ML-r2SCAN+rVV10 gives CsBiSe2 (R-3m) a shear modulus of 20.5 GPa.

ML-r2SCAN+rVV10 predicts that KLiV2Mo2O12 (P-1) has a shear modulus of 27.2 GPa.

ML-r2SCAN meta-GGA predicts that Zr3Ti2Ni3 (P63/mcm) has a shear modulus of 44.3 GPa.

ML-r2SCAN+rVV10 gives PbZr(BO3)2 (R-3) a shear modulus of 49 GPa.